* AgCa7Ba14Rb5P30 (space group P1, #1), at 300 K: ML-r²SCAN+rVV10 isotopically pure lattice thermal conductivity 0.90 W/(m K)
* Cs2UTe4 (space group C2/c): ML-DFT (r2SCAN) mean lattice thermal conductivity with one isotope of each element at 300 K by the Boltzmann equation in r2SCAN 0.38 W/(m K)
* AgYS2 (space group Imma, #74), at 300 K: ML-DFT (r2SCAN) isotopically pure lattice thermal conductivity 1.20 W/(m K)
* HgCdTe2 (space group Pna21): ML-r²SCAN+rVV10 mean lattice thermal conductivity with one isotope of each element at 300 K by the Boltzmann equation in r2SCAN 0.56 W/(m K)
* La4O3N2 (space group C2/m, #12), temperature: 300: ML-DFT (r2SCAN) mean lattice thermal conductivity with one isotope of each element at 300 K by the Boltzmann equation in r2SCAN 6.3 W/(m K)
* AlZr2Br11 (space group Ibam), at 300 K: ML-DFT (r2SCAN) isotopically pure lattice thermal conductivity 0.303 W/(m K)
* InCa2SbSe5 (space group Cmc2_1, #36), at 300 K: ML-r²SCAN+rVV10 isotopically pure lattice thermal conductivity 0.87 W/(m K)
* SnGaZnAs3 (space group P222_1, #17): ML-DFT (r2SCAN) mean lattice thermal conductivity with one isotope of each element at 300 K by the Boltzmann equation in r2SCAN 17.2 W/(m K)
* ScLiS2 (space group R-3m, #166): ML-DFT (r2SCAN) mean lattice thermal conductivity with one isotope of each element at 300 K by the Boltzmann equation in r2SCAN 4.7 W/(m K)
* Al2BaGe2O8 (space group P-3, #147), at 300 K: ML-DFT (r2SCAN) isotopically pure lattice thermal conductivity 3.8 W/(m K)
* C7H11N3O (space group P2_1/m, #11), at 300 K: ML-DFT (r2SCAN) isotopically pure lattice thermal conductivity 1.69 W/(m K)
* Ca8LaY3Ta4O24 (space group P-1), temperature: 300: ML-DFT (r2SCAN) mean lattice thermal conductivity with one isotope of each element at 300 K by the Boltzmann equation in r2SCAN 2.17 W/(m K)
* U2BiAsO6 (space group R3), at 300 K: ML-r²SCAN+U isotopically pure lattice thermal conductivity 2.25 W/(m K)
* Fe2CdTe4 (space group Pmn2_1, #31): ML-r²SCAN+rVV10 mean lattice thermal conductivity with one isotope of each element at 300 K by the Boltzmann equation in r2SCAN 1.82 W/(m K)
* Mg3Bi4Te8Se4 (space group P1), at 300 K: ML-DFT (r2SCAN) isotopically pure lattice thermal conductivity 0.79 W/(m K)
* SnCr2ZnO6 (space group R3, #146), at 300 K: ML-r²SCAN+U isotopically pure lattice thermal conductivity 11.4 W/(m K)
* Sn2Se3S (space group Pmn2_1, #31), at 300 K: ML-r²SCAN+rVV10 isotopically pure lattice thermal conductivity 6.2 W/(m K)
* LiCu5P2S8 (space group Pm), temperature: 300: ML-DFT (r2SCAN) mean lattice thermal conductivity with one isotope of each element at 300 K by the Boltzmann equation in r2SCAN 2.11 W/(m K)
* AgMgZnCl6 (space group C2/c), at 300 K: ML-DFT (r2SCAN) isotopically pure lattice thermal conductivity 1.27 W/(m K)
* WSm2O6 (space group C2/c, #15): ML-DFT (r2SCAN) mean lattice thermal conductivity with one isotope of each element at 300 K by the Boltzmann equation in r2SCAN 3.3 W/(m K)
* PbCrO4Al (space group Pnma, #62), at 300 K: ML-r²SCAN+U isotopically pure lattice thermal conductivity 9.8 W/(m K)
* ZnBaCl4 (space group I4_1/a, #88), temperature: 300: ML-r²SCAN+rVV10 mean lattice thermal conductivity with one isotope of each element at 300 K by the Boltzmann equation in r2SCAN 1.04 W/(m K)
* Cu3GaCdGeSe2S4 (space group C2/m, #12), temperature: 300: ML-DFT (r2SCAN) mean lattice thermal conductivity with one isotope of each element at 300 K by the Boltzmann equation in r2SCAN 3.4 W/(m K)
* BaTiF6 (barium fluorotitanate) (space group R-3, #148), at 300 K: ML-DFT (r2SCAN) isotopically pure lattice thermal conductivity 1.57 W/(m K)
* GaScZnO4 (space group Imma, #74), at 300 K: ML-DFT (r2SCAN) isotopically pure lattice thermal conductivity 14.5 W/(m K)
* In2SrAs2 (space group P6_3/mmc, #194), at 300 K: ML-DFT (r2SCAN) isotopically pure lattice thermal conductivity 5.1 W/(m K)
* MgLiH3 (space group Pnma, #62), at 300 K: ML-DFT (r2SCAN) isotopically pure lattice thermal conductivity 7.2 W/(m K)
* BaZr(BO3)2 (barium zirconium borate) (space group R-3, #148), at 300 K: ML-DFT (r2SCAN) isotopically pure lattice thermal conductivity 2.19 W/(m K)
* Al3InSb4 (space group I-42m, #121), temperature: 300: ML-r²SCAN+rVV10 mean lattice thermal conductivity with one isotope of each element at 300 K by the Boltzmann equation in r2SCAN 20.7 W/(m K)
* GdOF (gadolinium oxide fluoride) (space group P4/nmm, #129), at 300 K: ML-DFT (r2SCAN) isotopically pure lattice thermal conductivity 6.1 W/(m K)
* NpCuLiS3 (space group P-1, #2), temperature: 300: ML-r²SCAN+rVV10 mean lattice thermal conductivity with one isotope of each element at 300 K by the Boltzmann equation in r2SCAN 2.81 W/(m K)
* Pt7HgMg3O18 (space group P4_2/mnm, #136), at 300 K: ML-DFT (r2SCAN) isotopically pure lattice thermal conductivity 17.1 W/(m K)